Estimates, from a fitted model

# ML-estimated static dielectric constant; ML-estimated heat of formation [eV atom⁻¹]; ML-estimated rigidity modulus [GPa]; ML-estimated room-temperature thermal conductivity [W/(cm K)]; ML-estimated band gap E_g [eV]
Sc2.58Ga0.0125Al0.2375N4 is 19.9 -1.61 90 0.08 2.10
VBiGe4O8 is 17.0 -1.76 35.2 0.025 2.19
As1 O3 Tl3 is 17.1 -1.00 8.8 0.0077 2.22
La2MgSiS0.24O5.76 is 19.7 -3.53 79 0.042 5.09
Zr0.29AlSi0.71O3 is 8.1 -3.32 77 0.046 6.33
Ca1 Lu1 O3 is 20.1 -3.39 63 0.039 4.63
Ba0.5Sr1.5Bi2O5 is 25.4 -2.11 26.9 0.012 2.99
Ga1 Ge1 O4 Tm1 is 13.4 -2.61 50.1 0.022 3.72